Estimated by a model fitted to DFT

ML-r²SCAN+rVV10 gives a MoB₂(011̄2)/CaGa₂As₂(101̄4) stack (remark: this method failed a lab check: work of separation) a work of separation per unit area of 1.82 J/m^2.
ML-r²SCAN+rVV10 gives a Rh(111)/HfB₂(101̄1) stack a work of separation per unit area of 4.76 J/m^2.
ML-r²SCAN+rVV10 predicts that a hexagonal Co(0001)/Ta₂C(0001) stack has a work of separation per unit area of 5.34 J/m^2.
ML-r²SCAN+rVV10 gives a NbIr(101)/CuSe₂(010) stack a work of separation per unit area of 2.59 J/m^2.
ML-r²SCAN+rVV10 predicts that a ZrN(100)/Ir(111) stack has a work of separation per unit area of 3.73 J/m^2.
ML-r²SCAN+rVV10 predicts that a Si(100)/OsP₂(101) stack has a work of separation per unit area of 2.55 J/m^2.
ML-r²SCAN+rVV10 predicts that the Pt₃Sn(111)–orthorhombic perovskite-structured LaScO₃(010) interface (remark: this method failed a lab check: a work of adhesion's change between two substrates) has an interface separation energy of 1.49 J/m^2.
ML-r²SCAN+rVV10 gives a Mo₂C(010)/AlF₃(011̄2) stack (remark: this method failed a lab check: work of separation) a work of separation per unit area of 1.27 J/m^2.
ML-r²SCAN+rVV10 predicts that an Au(111)/AuZn(111) stack has a work of separation per unit area of 2.16 J/m^2.
ML-r²SCAN+rVV10 predicts that Im-3m Li(110) on R-3m MoB2(01-12) has a work of separation per unit area of 2.88 J/m^2.
ML-r²SCAN+rVV10 gives Cmc21 Bi2GeO5(100) on P63mc GaN(11-20) a work of separation per unit area of 2.66 J/m^2.
ML-r²SCAN+rVV10 predicts that I4/mmm HfH2(101) on I-42m Cu2ZnGeSe4(001) (remark: this method failed a lab check: work of separation) has a work of separation per unit area of 1.08 J/m^2.
ML-r²SCAN+rVV10 gives Fm-3m LiBr(100) on P63/mmc BaAgP(10-10) a work of separation per unit area of 0.39 J/m^2.
ML-r²SCAN+rVV10 gives a SrSi₆N₈(100)/AuBr(001) stack a work of separation per unit area of 0.3 J/m^2.
ML-r²SCAN+rVV10 predicts that a LaRu₂(110)/HfRu(110) stack has a work of separation per unit area of 3.89 J/m^2.
ML-r²SCAN+rVV10 predicts that a Li(111)/monoclinic MoO₂(010) stack has a work of separation per unit area of 2.65 J/m^2.
ML-r²SCAN+rVV10 predicts that Fd-3m LaRu2(100) on Fm-3m PtIn2(111) has a work of separation per unit area of 2.41 J/m^2.
ML-r²SCAN+rVV10 predicts that a SrSn₂As₂(0001)/fcc Co(111) stack has a work of separation per unit area of 1.5 J/m^2.
ML-r²SCAN+rVV10 gives P63/mmc Pt2B(10-10) on Fm-3m Pd(110) a work of separation per unit area of 3.58 J/m^2.
ML-r²SCAN+rVV10 predicts that an AlInP₂(112) [zincblende (110)]/GaP(110) stack has a work of separation per unit area of 2.07 J/m^2.
ML-r²SCAN+rVV10 predicts that a Cu(111)/LaPt₂(111) stack has a work of separation per unit area of 2.81 J/m^2.
ML-r²SCAN+rVV10 predicts that R-3m SrSn2As2(0001) on Fm-3m MgS(100) (remark: this method failed a lab check: work of separation) has a work of separation per unit area of 0.37 J/m^2.
ML-r²SCAN+rVV10 gives a tetragonal MoO₂(100)/ilmenite-type CaSnO₃(011̄2) stack (remark: this method failed a lab check: work of separation) a work of separation per unit area of 1.02 J/m^2.
ML-r²SCAN+rVV10 predicts that Pm-3m TaIr3(100) on Cmcm Pd3Te2(021) has a work of separation per unit area of 4 J/m^2.